Surrogate-model predictions

Q: What does estimated DFT-HSE06 give for the O–Si complex (Oᵢ–Si_Zr) in ordered Hf₀.₅Zr₀.₅O₂ in Pc, no. 7 (modeled as an ordered alloy) (remark: shallow levels aren't counted)?
A: The (+1/0) thermodynamic transition level above the valence band edge is 1.13 eV.